Surrogate-model predictions

When F_P-O_P in cubic gallium phosphide is calculated with surrogate HSE06, the binding energy of the complex (positive if bound) for neutral defects is 0.94 eV.
We ran ML-predicted HSE06 on substitutional vanadium paired with the iron interstitial in diamond-cubic germanium (remark: shallow levels aren't counted) and found that its (+2/0) charge transition level below the CBM is 0.73 eV.
When Cl on Te's site next to W on Cd's site in zinc-blende CdTe (space group F-43m) is calculated with ML-estimated HSE06 (remark: shallow levels aren't counted), the (+1/0) charge transition level below the CBM is 0.04 eV.
When a vacancy of Al next to a vacancy of Al in wurtzite AlN (space group P63mc) is calculated with ML-predicted HSE06, the binding energy of the complex (positive if bound) for V_Al′′′ + V_Al′′ ⇌ (V_Al-V_Al)′′′′′ is -1.85 eV.
We ran ML-predicted HSE06 on Hf on Ti's site next to interstitial Na in rutile TiO2 (space group P42/mnm) and found that its binding energy of the complex (positive if bound) for Hf_Ti× + Na_i• ⇌ (Hf_Ti-Na_i)• is -0.09 eV.
We ran ML-HSE06 on Ti_Si-Zr_Si in beta-silicon nitride (remark: shallow levels aren't counted) and found that its (-1/-2) charge transition level above the VBM is 4.7 eV.
When Mn on Ga's site next to S on As's site in zinc-blende GaAs (space group F-43m) is calculated with ML-predicted HSE06, the binding energy of the complex (positive if bound) for E_F at midgap is 0.69 eV.
When interstitial H next to interstitial H in alpha-quartz GeO2 (space group P3121) is calculated with estimated HSE06, the binding energy of the complex (positive if bound) for H_i′ + H_i• ⇌ (H_i-H_i)× is 2.64 eV.
We ran ML-estimated HSE06 on Zr on Si's site next to interstitial Be in alpha-quartz SiO2 (space group P3221) (remark: shallow levels aren't counted) and found that its (0/-1) charge transition level above the VBM is 7.52 eV.
When Ga_Mg-Cu_i in magnesium oxide (space group Fm-3m) is calculated with ML-predicted HSE06 (remark: shallow levels aren't counted), the (0/-2) charge transition level above the VBM is 6.25 eV.
We ran ML-estimated HSE06 on Ru_Si-Sc_C in 3C-silicon carbide (space group F-43m) and found that its binding energy of the complex (positive if bound) for E_F at the VBM is 0.02 eV.
When diffusion of the Ag_In-V_In complex in indium(III) oxide (space group Ia-3) (bixbyite, 5- charge state) is calculated with ML-estimated r²SCAN, the migration barrier is 1.96 eV.
We ran ML-predicted HSE06 on F on O's site next to interstitial Be in β-Ga2O3 (space group C2/m) and found that its binding energy of the complex (positive if bound) for F_O• + Be_i•• ⇌ (F_O-Be_i)••• is -0.79 eV.
We ran ML-predicted HSE06 on diffusion of interstitial titanium in gallium nitride (space group P63mc) (wurtzite, neutral charge state) and found that its migration barrier is 1.84 eV.
When Be_Ga-Sr_In in IGZO (space group P2/m) (ordered arrangement of the alloy atoms) is calculated with ML-HSE06 (remark: shallow levels aren't counted), the (-1/-2) charge transition level above the VBM is 1.34 eV.
When diffusion of interstitial tantalum in YAG (space group Ia-3d) (garnet, 2+ charge state) is calculated with ML-r²SCAN, the migration barrier is 1.48 eV.
When Si_Sc-Be_i in bixbyite scandia is calculated with ML-estimated HSE06, the binding energy of the complex (positive if bound) for Si_Sc′ + Be_i× ⇌ (Si_Sc-Be_i)′ is 1.54 eV.
When Ag_Hf-La_Hf in ordered Hf0.5Zr0.5O2 (space group Pc) (ordered arrangement of the alloy atoms) is calculated with estimated HSE06, the binding energy of the complex (positive if bound) for neutral defects is 0.93 eV.
We ran ML-estimated HSE06 on interstitial Cu next to interstitial H in α-Al2O3 (space group R-3c) (remark: shallow levels aren't counted) and found that its (+3/+2) charge transition level above the VBM is 2.17 eV.
We ran ML-predicted HSE06 on As on N's site next to O on N's site in Si2N2O (space group Cmc21) and found that its binding energy of the complex (positive if bound) for As_N× + O_N′′′ ⇌ (As_N-O_N)′′′ is 0.89 eV.
We ran ML-estimated HSE06 on Br_Si-V_Si in diamond cubic silicon and found that its binding energy of the complex (positive if bound) for neutral defects is 3.28 eV.
When Cd_Zn-Ga_Zn in wurtzite zinc oxide (space group P63mc) is calculated with ML-HSE06, the binding energy of the complex (positive if bound) for Cd_Zn× + Ga_Zn• ⇌ (Cd_Zn-Ga_Zn)• is 0.07 eV.
When Sc_Zn-S_i in sphalerite (zinc sulphide) is calculated with ML-predicted HSE06, the binding energy of the complex (positive if bound) for E_F at the VBM is -0.24 eV.
We ran estimated HSE06 on Nb_Hf-Ti_Hf in monoclinic hafnia (space group P21/c) and found that its binding energy of the complex (positive if bound) for E_F at midgap is 0.08 eV.